## AgZn2AlTe4 (space group I-42m), Ti on Al's site
ML-r2SCAN+rVV10 with HSE06 band edges results
remark: further charges may be stable
transition level above valence band (+1/0): 0.60 eV

## Pd3Zn4 (space group R-3), point defect V_Pd (q = 0), palladium-rich environment
ML-DFT (r2SCAN) results
defect formation energy: 1.45 eV

## Ni30OsSi9 (space group P-3)
ML-DFT (r2SCAN) results
plasma frequency: 2.17 eV

## Ag2HgSnSe3S (space group Cm)
ML-DFT (r2SCAN) results
remark: without LO-TO splitting
top optical phonon: 318 cm⁻¹

## a-IGO (Ga:In = 53:47)
ML-r2SCAN+rVV10 results
remark: a learned potential made the glass
formation energy: -1.90 eV/atom

## KIn3Te8Cl12 (space group R32)
ML-r2SCAN+rVV10 results
shear modulus: 4.76 GPa

## Sc3ZnC2 (space group P63/mmc)
ML-r2SCAN, quasi-harmonic to first order results
mean linear thermal expansion at 300 K by r2SCAN: 10.2 10⁻⁶/K

## CaGd2ZnO5 (space group Pnma)
ML-r2SCAN and HSE06 results
static permittivity: 21.2

## Ba5Mg4In (space group P4/mmm), In/Ba site exchange, charge: 0
ML-DFT (r2SCAN) results
energy to exchange two nearby atoms: 1.17 eV

## MgGa6Al5Nb3O24 (space group Cm)
ML-DFT (r2SCAN) results
shear modulus: 88 GPa

## SrAl2Ir7Rh2 (space group P-6m2)
ML-DFT-PBEsol results
shear modulus: 103 GPa

## Fe (110)/TaC (001) interface
ML-r2SCAN+rVV10 results
remark: this method failed a lab check
work of separation: 3.42 J/m²